AlGaAs (12.5% Al)/AlGaP (93.75% Al) interface, pseudomorphic on Ge(110) by ML-HSE06+SOC (remark: this method failed a lab check) => electron barrier from the first layer into the second -0.25 eV
K0.5Ag0.5SbO3/KNbO3 interface, pseudomorphic on KTaO3(001) by an ML model of a dielectric-dependent hybrid+SOC (remark: this method failed a lab check) => electron barrier from the first layer into the second 1.43 eV
CrSb4Se10 (space group Cm) by ML-HSE06 => predicted band gap 0.00 eV
ScPdAu6 (space group C2/m) by ML-r2SCAN (remark: without LO-TO splitting) => top optical phonon 196 cm-1
Ni2AlO2(BO3) (space group Pbam) by ML-HSE06 => electronic permittivity 3.58
L21 Rh2FeSn(221) surface by ML-r2SCAN => surface energy 1.61 J/m2
NaLi2YAs2 (space group P-3m1) by ML-r2SCAN+rVV10 => bulk modulus 52 GPa
amorphous 42.9In2O3·41.4GeO2·15.7SnO2 by ML-r2SCAN (remark: a learned potential made the glass) => static dielectric constant 13.8
Al0.75Ga0.25As0.1875P0.625Sb0.1875/InAlP (68.75% In) interface, pseudomorphic on GaAs(001) by ML-HSE06+SOC (remark: this method failed a lab check) => hole barrier from the first layer into the second 0.26 eV
Sr3RhSb(132) surface (space group Cmcm) by ML-r2SCAN => work function 2.68 eV
Li2ZnSiC2 (space group I-42d) by ML-r2SCAN => electronic permittivity by r2SCAN 7.71
WTe2SO12(010) surface (space group P-1), from the bulk band edges by ML-r2SCAN => ionization energy 9.18 eV
GaAlO3 (space group C2/m), N on O's site by ML-r2SCAN with HSE06 band edges (remark: further charges may be stable) => transition level above valence band (0/-1) 3.08 eV
Pt2CdH2(112) surface (space group I4/mmm) by an ML model of the study of adsorption in HSE06 (starting from r2SCAN's structures) => adsorption energy of S by HSE06 -0.89 eV
amorphous As43Te57 by ML-HSE06 (remark: a learned potential made the glass) => predicted gap without tail states 1.31 eV
BaAg2SiSe2S2 (space group C2) by ML-HSE06 => predicted band gap 1.51 eV
Zr12Ti2AlIn (space group P3m1) by ML-r2SCAN => predicted band gap 0.00 eV
La2CoFeO6 (space group P2_1/c) by ML-HSE06 => electronic permittivity 5.67
PbSbTeSeI (space group Pnma) by ML-r2SCAN => electronic permittivity by r2SCAN 12.3
Ra2ZnTeO6 (space group Fm-3m), (100) surface by ML-r2SCAN => ionization energy 3.95 eV
Mo (space group Im-3m), dilute Ta solute by ML-r2SCAN => heat of solution from its element -0.67 eV
P10H8ClNO (space group P422) by ML-r2SCAN+rVV10 => energy of formation -0.29 eV/atom
In0.1875Al0.625Ga0.1875P/InGaP (31.25% In) interface, pseudomorphic on GaP(110) by ML-HSE06+SOC (remark: this method failed a lab check) => hole barrier from the first layer into the second -0.44 eV
Nb4N5–InAs (001) interface by ML-r2SCAN => interface energy 1.53 J/m²
amorphous SiO2/HfO2 with a mixed-oxide dipole layer (50% Be, 50% Ga) by ML-r2SCAN (remark: a learned potential made the glass; this method failed a lab check; the HfO2 is largely crystalline) => threshold shift 0.127 V
SnSiS4 (space group I-4) by ML-r2SCAN+rVV10 => shear modulus 15.2 GPa
BeP2 (beryllium diphosphide) (space group C2/c), at a temperature of 300 K by ML-r2SCAN => isotopically pure lattice thermal conductivity 91 W/(m K)
Y2AlN3(20-1) surface (space group C2/c), from the bulk band edges by ML-HSE06 => ionization energy 4.45 eV
amorphous Si0.47Al0.35La0.11Ta0.07O1.058N0.498 by ML-r2SCAN with HSE06's shift (remark: a learned potential made the glass; this method failed a lab check) => predicted Tauc gap 4.70 eV
SrSn0.75Ti0.25O3/YSc0.5In0.5O3 on Ba0.5Ca0.5TiO3(001) by an ML model of a dielectric-dependent hybrid+SOC (remark: this method failed a lab check) => electron barrier from the first layer into the second 1.61 eV
Nb3Pb–GaN (0001) interface by ML-r2SCAN => interface energy 0.57 J/m²
Ag3PS4 (010)/AgTaF6 (001) stack by ML-r2SCAN+rVV10 (remark: this method failed a lab check) => work of separation 0.46 J/m²